{"compound": "Na4GeS4", "space_group": "P-421c", "system": "temperature: 300", "method": "ML-DFT-r2SCAN", "directionally averaged lattice thermal conductivity κ_l at room temperature for a monoisotopic composition (Peierls–Boltzmann equation, r2SCAN) [W/m-K]": 1.0}
{"compound": "Co2(SH)3Br", "space_group": "Cc", "system": "at 300 K", "method": "ML-r²SCAN+U", "lattice thermal conductivity κ_l in the absence of isotopic disorder [W/m-K]": 2.5}
{"compound": "SnCu₂O₂ (tin copper oxide)", "space_group": "C2/c, monoclinic", "method": "ML-DFT-r2SCAN", "directionally averaged lattice thermal conductivity κ_l at room temperature for a monoisotopic composition (Peierls–Boltzmann equation, r2SCAN) [W/m-K]": 4}
{"compound": "SrTiF₆·2H₂O", "space_group": "P2₁/c, monoclinic", "system": "temperature: 300 K", "method": "ML-DFT-r2SCAN", "lattice thermal conductivity κ_l in the absence of isotopic disorder [W/m-K]": 1.1}
{"compound": "W₄Mo₂Cu₆Br₆O₁₅", "space_group": "R3, rhombohedral", "system": "temperature: 300 K", "method": "ML-DFT-r2SCAN", "lattice thermal conductivity κ_l in the absence of isotopic disorder [W/m-K]": 1.4}
{"compound": "AlBO₃ (aluminum orthoborate)", "space_group": "P6₃22, hexagonal", "system": "temperature: 300 K", "method": "ML-DFT-r2SCAN", "lattice thermal conductivity κ_l in the absence of isotopic disorder [W/m-K]": 32}
{"compound": "Mg2ZnP2", "space_group": "Ibca", "system": "temperature: 300", "method": "ML-DFT-r2SCAN", "directionally averaged lattice thermal conductivity κ_l at room temperature for a monoisotopic composition (Peierls–Boltzmann equation, r2SCAN) [W/m-K]": 2.5}
{"compound": "V₆CrRu₃O₂₀ (vanadium chromium ruthenium oxide)", "space_group": "P3m1, trigonal", "system": "temperature: 300 K", "method": "ML-r²SCAN+U", "lattice thermal conductivity κ_l in the absence of isotopic disorder [W/m-K]": 14}
{"compound": "NaGaO2", "space_group": "R-3m", "method": "ML-r²SCAN+rVV10", "directionally averaged lattice thermal conductivity κ_l at room temperature for a monoisotopic composition (Peierls–Boltzmann equation, r2SCAN) [W/m-K]": 14}
{"compound": "Cr₂Ba₁₂Te₄As₄Se₅", "space_group": "P1, triclinic", "method": "ML-r²SCAN+rVV10", "directionally averaged lattice thermal conductivity κ_l at room temperature for a monoisotopic composition (Peierls–Boltzmann equation, r2SCAN) [W/m-K]": 1.2}
{"compound": "Ti₇Hf₂N₂O₂₃", "space_group": "P1̄, triclinic", "method": "ML-DFT-r2SCAN", "directionally averaged lattice thermal conductivity κ_l at room temperature for a monoisotopic composition (Peierls–Boltzmann equation, r2SCAN) [W/m-K]": 2.2}
{"compound": "BaSi₇P₁₀", "space_group": "P1, triclinic", "system": "temperature: 300", "method": "ML-DFT-r2SCAN", "directionally averaged lattice thermal conductivity κ_l at room temperature for a monoisotopic composition (Peierls–Boltzmann equation, r2SCAN) [W/m-K]": 5}
{"compound": "OsInAsO₆", "space_group": "P4₂nm, tetragonal", "system": "temperature: 300", "method": "ML-DFT-r2SCAN", "directionally averaged lattice thermal conductivity κ_l at room temperature for a monoisotopic composition (Peierls–Boltzmann equation, r2SCAN) [W/m-K]": 15}
{"compound": "Lu₂O₂SiN₂", "space_group": "P3̄m1, trigonal", "system": "temperature: 300 K", "method": "ML-DFT-r2SCAN", "lattice thermal conductivity κ_l in the absence of isotopic disorder [W/m-K]": 11}
{"compound": "Fe₂B₄S₆O₃", "space_group": "Amm2, orthorhombic", "system": "temperature: 300 K", "method": "ML-DFT-r2SCAN", "lattice thermal conductivity κ_l in the absence of isotopic disorder [W/m-K]": 13}
{"compound": "FeTiSbO₆", "space_group": "P4₂nm, tetragonal", "system": "temperature: 300", "method": "ML-DFT-r2SCAN", "directionally averaged lattice thermal conductivity κ_l at room temperature for a monoisotopic composition (Peierls–Boltzmann equation, r2SCAN) [W/m-K]": 14}
{"compound": "Cs12BaI14", "space_group": "R-3", "system": "temperature: 300", "method": "ML-DFT-r2SCAN", "directionally averaged lattice thermal conductivity κ_l at room temperature for a monoisotopic composition (Peierls–Boltzmann equation, r2SCAN) [W/m-K]": 0.31}
{"compound": "ScLiSiO₄", "space_group": "Pnma, orthorhombic", "system": "temperature: 300 K", "method": "ML-DFT-r2SCAN", "lattice thermal conductivity κ_l in the absence of isotopic disorder [W/m-K]": 5}
{"compound": "Ga₃LiSb₂Te₂", "space_group": "P2/m, monoclinic", "method": "ML-r²SCAN+rVV10", "directionally averaged lattice thermal conductivity κ_l at room temperature for a monoisotopic composition (Peierls–Boltzmann equation, r2SCAN) [W/m-K]": 6}
{"compound": "Ge4Te3Se", "space_group": "R3m", "system": "temperature: 300", "method": "ML-r²SCAN+rVV10", "directionally averaged lattice thermal conductivity κ_l at room temperature for a monoisotopic composition (Peierls–Boltzmann equation, r2SCAN) [W/m-K]": 2.4}
{"compound": "N₃C", "space_group": "P4̄m2, tetragonal", "system": "temperature: 300 K", "method": "ML-DFT-r2SCAN", "lattice thermal conductivity κ_l in the absence of isotopic disorder [W/m-K]": 20}
{"compound": "Ba₃As₂C", "space_group": "P6̄2m, hexagonal", "method": "ML-DFT-r2SCAN", "directionally averaged lattice thermal conductivity κ_l at room temperature for a monoisotopic composition (Peierls–Boltzmann equation, r2SCAN) [W/m-K]": 1.5}
{"compound": "RuGe₄P₄", "space_group": "P1, triclinic", "system": "temperature: 300 K", "method": "ML-DFT-r2SCAN", "lattice thermal conductivity κ_l in the absence of isotopic disorder [W/m-K]": 31}
{"compound": "Cs2NpF6", "space_group": "P-3m1", "system": "at 300 K", "method": "ML-DFT-r2SCAN", "lattice thermal conductivity κ_l in the absence of isotopic disorder [W/m-K]": 1.0}
{"compound": "AlBAsP", "space_group": "Pnn2, orthorhombic", "system": "temperature: 300 K", "method": "ML-r²SCAN+rVV10", "lattice thermal conductivity κ_l in the absence of isotopic disorder [W/m-K]": 94}
{"compound": "Mg₂TmNbO₆ (magnesium thulium niobium oxide)", "space_group": "R3, rhombohedral", "system": "temperature: 300", "method": "ML-DFT-r2SCAN", "directionally averaged lattice thermal conductivity κ_l at room temperature for a monoisotopic composition (Peierls–Boltzmann equation, r2SCAN) [W/m-K]": 7}
{"compound": "BiSbTeO6", "space_group": "P-31c", "method": "ML-DFT-r2SCAN", "directionally averaged lattice thermal conductivity κ_l at room temperature for a monoisotopic composition (Peierls–Boltzmann equation, r2SCAN) [W/m-K]": 4}
{"compound": "HgCdSe₂ (mercury cadmium selenide)", "space_group": "P4̄m2, tetragonal", "method": "ML-DFT-r2SCAN", "directionally averaged lattice thermal conductivity κ_l at room temperature for a monoisotopic composition (Peierls–Boltzmann equation, r2SCAN) [W/m-K]": 0.9}
{"compound": "BaCa₂S₃ (barium calcium sulfide)", "space_group": "P3̄m1, trigonal", "method": "ML-r²SCAN+rVV10", "directionally averaged lattice thermal conductivity κ_l at room temperature for a monoisotopic composition (Peierls–Boltzmann equation, r2SCAN) [W/m-K]": 5}
{"compound": "Ag2YGaTe4", "space_group": "I-4", "system": "temperature: 300", "method": "ML-DFT-r2SCAN", "directionally averaged lattice thermal conductivity κ_l at room temperature for a monoisotopic composition (Peierls–Boltzmann equation, r2SCAN) [W/m-K]": 0.5}
{"compound": "Mg₄SbBr₅", "space_group": "I4₁/amd, tetragonal", "method": "ML-r²SCAN+rVV10", "directionally averaged lattice thermal conductivity κ_l at room temperature for a monoisotopic composition (Peierls–Boltzmann equation, r2SCAN) [W/m-K]": 1.6}
{"compound": "Bi₆SO₁₂", "space_group": "R3̄, rhombohedral", "system": "temperature: 300", "method": "ML-r²SCAN+rVV10", "directionally averaged lattice thermal conductivity κ_l at room temperature for a monoisotopic composition (Peierls–Boltzmann equation, r2SCAN) [W/m-K]": 1.5}